Surrogate-model predictions

compound; theory; remark; result
AgMg(110) on MgO(110) (rock salt structure); ML-predicted r2SCAN+rVV10; this method failed a lab check: a work of adhesion's change between two substrates; work of interfacial separation per unit area 1.7 J m⁻²
δ-NbN(100) with a fcc Ni(100) overlayer; ML-predicted r2SCAN+rVV10; -; interface separation energy 2.9 J m⁻²
cubic K2Pt(111) with a chalcopyrite-type CuPN2(100) overlayer; ML-predicted r2SCAN+rVV10; -; interface separation energy 1.7 J m⁻²
hexagonal MnBi(10-10) with a cubic LaPd3(111) overlayer; ML-predicted r2SCAN+rVV10; -; interface separation energy 1.7 J m⁻²
Im-3m Li(100) on R-3m GaGeTe(0001); ML-predicted r2SCAN+rVV10; this method failed a lab check: work of separation; interface separation energy 1.5 J m⁻²
Al3Sc(111) on Ta-ended TaN(0001) (ε-TaN structure); ML-predicted r2SCAN+rVV10; this method has passed no lab check, and failed one on pairs that react; work of interfacial separation per unit area 4.4 J m⁻²
orthorhombic BaGeO3(001) with a CrB-type NiB(010) overlayer; ML-predicted r2SCAN+rVV10; this method failed a lab check: work of separation; interface separation energy 0.7 J m⁻²
Sn(100) on top of Al-terminated Ti3AlC2(0001); ML-predicted r2SCAN+rVV10; this method has passed no lab check, and failed one on pairs that react; work of interfacial separation per unit area 1.5 J m⁻²